A fitted model's guesses for known or invented materials (not calculations):

Fe3PIr3Rh4 [No. 160]; ML-r²SCAN; E_f -0.20 eV/atom
Y2WSn4 [No. 38]; ML-r²SCAN; K0 80 GPa
CdZnSi2P4 [I-4]; ML-G0W0 with spin-orbit coupling; estimated energy band gap 2.18 eV
HfTi2N [No. 65]; ML-r²SCAN; average linear thermal expansion coefficient at 300 K 5.9 ×10⁻⁶ K⁻¹
W, dilute solid solution of sulfur; ML-r²SCAN; enthalpy of solution from the pure element 2.77 eV
Na in Ir at 650 K; ML-r²SCAN; Gibbs free energy of grain boundary segregation -0.92 eV
Y14Sb3As3Se8 [No. 10]; ML-r2SCAN+rVV10; E_f -1.88 eV/atom
non-crystalline Ge–Se–S (26 at.% Ge, 43 at.% Se and 31 at.% S); ML-r2SCAN+rVV10 (remark: a learned potential made the glass); E 12.8 GPa
Ba2Bi6InSn [No. 12]; ML-r²SCAN; plasma frequency ωp 3.67 eV
CoCr2GeO6 [No. 146]; ML-r2SCAN+U (remark: without LO-TO splitting); highest phonon wavenumber at q = 0 (without LO–TO splitting) 690 cm⁻¹
LaO [P63/m], (10-10) surface; ML-r²SCAN; vacuum work function 2.51 eV
non-crystalline SiMgOx (Si:Mg = 51:49); ML-r²SCAN (remark: a learned potential made the glass); estimated bandgap energy with band tails included 4.26 eV
KPt2Ge2 [No. 139]; ML-r²SCAN; intrinsic resistivity at 300 K 35.1 micro-ohm cm
LiThAsO [P4/nmm]; ML-r²SCAN; me* 0.41 m0
β-Al0.5In0.25Ga1.25O3/β-(AlxGa1−x)2O3 (x = 0.25) grown on β-Al1.5In0.5O3(001); an ML model of a dielectric-dependent hybrid + SOC (remark: this method failed a lab check); Ev(β-Al0.5In0.25Ga1.25O3) - Ev(β-Al0.5Ga1.5O3) 0.03 eV
Ta2CrTe6 [No. 12], (110) surface plane; ML-r2SCAN+D4; vacuum work function 4.88 eV
Ti3Si2C6 [R-3m], (11-26) surface; ML-r²SCAN; vacuum work function 4.21 eV
PdBi2 contact to ML PdSe2; ML-r2SCAN+rVV10 with HSE06 band edges (remark: this method failed a lab check); Schottky barrier height for electrons 0.62 eV
Ag2MnGaS4 [I-4], Mn and Ag on each other's sites, charge: 0; ML-r²SCAN; formation energy of a close antisite pair 0.18 eV
Er(OH)2Cl [No. 11], (010) surface plane; ML-r2SCAN+rVV10 (remark: 4f levels left out); E_vac − E_VBM 7.31 eV
Cr2Te2H4SO13 [No. 15]; ML-r2SCAN+rVV10; estimated energy band gap 2.79 eV
non-crystalline LaAlTaWOx (La:Al:Ta:W = 50:30:11:9); ML-r2SCAN with HSE06's shift (remark: a learned potential made the glass; this method failed a lab check); estimated Tauc bandgap Eg 4.73 eV
β-AlxIn1−xGaO3 (x = 0.5)/β-Ga2O3 grown on β-Al1.5In0.5O3(010); an ML model of a dielectric-dependent hybrid + SOC (remark: this method failed a lab check); Ev(β-Al0.5In0.5GaO3) - Ev(β-Ga2O3) 0.24 eV
Ca(SCN)2 [No. 15], N_S center; ML-r2SCAN with HSE06 band edges (remark: further charges may be stable); trap level Et − Ev (+/0) 0.67 eV